VNi2Ir (P4/mmm) by ML-r2SCAN meta-GGA -> incompressibility 265 GPa
CaC5H2O4N2·H2O (No. 14) by ML-r2SCAN meta-GGA -> incompressibility 38.8 GPa
U2Ti2Te5 (No. 164) by ML-r2SCAN meta-GGA -> incompressibility 47.9 GPa
GaY2NaO (No. 123) by ML-r2SCAN meta-GGA -> incompressibility 77 GPa
Ti2HfSi6 (No. 63) by ML-r2SCAN meta-GGA -> incompressibility 139 GPa
rubidium metaborate (No. 156) by ML-r2SCAN meta-GGA -> incompressibility 38.5 GPa
PdRhBa2 (No. 8) by ML-r2SCAN meta-GGA -> incompressibility 22.4 GPa
TaCeBa2O6 (No. 12) by ML-r2SCAN+U -> incompressibility 128 GPa
Y6As2Te4Rh3 (No. 164) by ML-r2SCAN+D4 -> incompressibility 82 GPa
Ni5ZrO4(GdO3)2 (Pmc21) by ML-r2SCAN meta-GGA -> incompressibility 174 GPa
Ni2Co3Gd (No. 38) by ML-r2SCAN meta-GGA -> incompressibility 147 GPa
TlSb2Se4Br (No. 12) by ML-r2SCAN+rVV10 -> incompressibility 27.4 GPa
Hf10Zr5Al4Sb5 (Cm) by ML-r2SCAN meta-GGA -> incompressibility 122 GPa
Ge28Pt (No. 217) by ML-r2SCAN meta-GGA -> incompressibility 72 GPa
Al2NiMg (No. 123) by ML-r2SCAN meta-GGA -> incompressibility 93 GPa
In5BaTe8 (No. 5) by ML-r2SCAN+rVV10 -> incompressibility 21.4 GPa
Ni8Sn (I4/mmm) by ML-r2SCAN meta-GGA -> incompressibility 200 GPa
Mg4Si10O23F2 (No. 18) by ML-r2SCAN meta-GGA -> incompressibility 51.8 GPa
Co24Fe5 (No. 217) by ML-r2SCAN meta-GGA -> incompressibility 206 GPa
RuZn3Ta4 (No. 47) by ML-r2SCAN meta-GGA -> incompressibility 190 GPa
NaNdSe2O6 (No. 146) by ML-r2SCAN+rVV10 -> incompressibility 40.9 GPa
Nd3LaBa8 (No. 6) by ML-r2SCAN meta-GGA -> incompressibility 11.6 GPa
Co18Fe3Gd2Si5B3 (No. 156) by ML-r2SCAN meta-GGA -> incompressibility 191 GPa
ZnPdMn6 (No. 123) by ML-r2SCAN meta-GGA -> incompressibility 95 GPa